According to ML-r2SCAN+rVV10 with HSE06 band edges, Cmc2_1 Ag5SbS4(010) with a Pmn2_1 Te2SO7(010) overlayer has a ΔEv (Te2SO7 relative to Ag5SbS4) of -3.07 eV.
According to ML-r2SCAN+U, a neutral O vacancy defect in MnAsO4 in Pnma (oxygen-rich environment) has a formation energy E_f of 1.84 eV.
According to ML-r2SCAN with hybrid band edges, amorphous Si0.9Dy0.1O1.95/Ge (remark: a learned potential made the glass; this method failed a lab check; 4f levels left out) has a ΔEc (Si0.9Dy0.1O1.95 relative to Ge) of 4.22 eV.
According to ML-r2SCANh, Ag2MgSiS4 in Pmn2_1 (remark: without LO-TO splitting) has a highest phonon wavenumber at q = 0 (without LO–TO splitting) of 519 cm⁻¹.
At the ML model of a dielectric-dependent hybrid + spin-orbit coupling level, PbTiO3/LaAl0.5Sc0.5O3 on SrTiO3(001) (remark: this method failed a lab check) shows a ΔEc (LaAl0.5Sc0.5O3 relative to PbTiO3) of 2.83 eV.
According to ML-DFT (r2SCAN), LiZnPO4 in Imma has a predicted energy band gap of 4.58 eV.
According to ML-r2SCAN+rVV10 with HSE06 band edges, P4/mmm TiAl(001) on Immm Sr2PdO3(001) (remark: this method failed a lab check) has an n-type barrier height of 0.53 eV.
At the ML-DFT (r2SCAN) level, the (0001) surface of PbSr2I6 in P-31m shows a surface energy σ of 0.03 J/m².
According to ML-DFT (r2SCAN), BePd2SiS4 in P3_121 has an electronic part of the relative permittivity at the r²SCAN level of 11.3.
According to ML-DFT (r2SCAN), the Ba2VGaAs4 (310) surface in I-4 has a surface energy σ of 0.53 J/m².
At the ML-DFT (r2SCAN) level, non-crystalline 39.6SnO2-36.4ZnO-17.1GeO2-7Bi2O3 (mol%) (remark: a learned potential made the glass) shows a DC dielectric constant of 14.9.
According to an ML model of a dielectric-dependent hybrid + spin-orbit coupling, the PbHf0.75Sn0.25O3–K0.5Na0.5TaO3 heterointerface, coherently strained to (001)-oriented CaTiO3 (remark: this method failed a lab check) has a ΔEc (K0.5Na0.5TaO3 relative to PbHf0.75Sn0.25O3) of -0.02 eV.